Estimated by a model fitted to DFT

When Al on C's site next to interstitial vanadium (V, which isn't a vacancy) in C (space group Fd-3m) is calculated with estimated hybrid DFT (HSE06), the pair binding energy (positive means attraction) for neutral defects is 4.9 eV.
We ran ML-predicted hybrid DFT (HSE06) on a Sn atom occupying an Al lattice site adjacent to a missing N atom in AlN (remark: shallow levels aren't counted) and found that its triple acceptor level (2-/3-) below E_c is 0.22 eV.
When vacancy-assisted diffusion of substitutional F on Si sites in SiC (space group F-43m) (3C, q=-1) is calculated with ML-estimated hybrid DFT (HSE06), the migration barrier is 6.13 eV.
When interstitial Fe next to interstitial O in beta-Si3N4 (space group P63/m) is calculated with ML-estimated hybrid DFT (HSE06), the pair binding energy (positive means attraction) for Fermi level at the conduction band minimum is -0.18 eV.
When a Be atom occupying a Zr lattice site adjacent to a Cd atom occupying a Zr lattice site in baddeleyite (ZrO2) is calculated with ML-hybrid DFT (HSE06) (remark: shallow levels aren't counted), the acceptor ionization energy (0/-) is 1.21 eV.
We ran surrogate hybrid DFT (HSE06) on a Mg atom occupying a Ga lattice site adjacent to the O interstitial in GaAs and found that its pair binding energy (positive means attraction) for Fermi level at the conduction band minimum is 0.3 eV.
We ran ML-predicted hybrid DFT (HSE06) on Si on O's site next to interstitial H in monoclinic HfO2 (space group P21/c) (remark: shallow levels aren't counted) and found that its transition level (+/-) above E_v is 3.16 eV.
We ran surrogate DFT (r2SCAN) on vacancy-assisted diffusion of substitutional Hf on Ti sites in TiN and found that its migration barrier is 4.51 eV.
When vacancy-assisted diffusion of substitutional P on O sites in SiO2 (space group P3_221) (α-quartz, q=+1) is calculated with ML-DFT (r2SCAN), the migration barrier is 3.92 eV.
When B on Y's site next to Ga on O's site in cubic Y2O3 (space group Ia-3) is calculated with ML-hybrid DFT (HSE06), the pair binding energy (positive means attraction) for B(Y)^- + Ga(O)^- → (B(Y)–Ga(O))^2- is 1.76 eV.
We ran estimated hybrid DFT (HSE06) on Fe on La's site next to Li on Al's site in rhombohedral LaAlO3 (space group R-3c) and found that its pair binding energy (positive means attraction) for Fe(La)^0 + Li(Al)^- → (Fe(La)–Li(Al))^- is 0.75 eV.
When a S atom occupying an O lattice site adjacent to a Sr atom occupying a Cu lattice site in Cu2O (space group Pn-3m) is calculated with ML-hybrid DFT (HSE06), the pair binding energy (positive means attraction) for neutral defects is 0.01 eV.
We ran ML-predicted hybrid DFT (HSE06) on the Co interstitial adjacent to the Co interstitial in Si and found that its pair binding energy (positive means attraction) for Fermi level in the middle of the gap is -0.26 eV.
We ran ML-predicted hybrid DFT (HSE06) on the C interstitial adjacent to the H interstitial in tetragonal rutile SnO2 and found that its pair binding energy (positive means attraction) for Fermi level at the conduction band minimum is 1.07 eV.
We ran ML-predicted hybrid DFT (HSE06) on a Mo atom occupying a Ga lattice site adjacent to a Mo atom occupying a Ga lattice site in GaN and found that its pair binding energy (positive means attraction) for Mo(Ga)^+ + Mo(Ga)^+ → (Mo(Ga)–Mo(Ga))^2+ is -0.06 eV.
When interstitial Hf diffusion in Ge (q=+1) is calculated with surrogate DFT (r2SCAN), the migration barrier is 1.86 eV.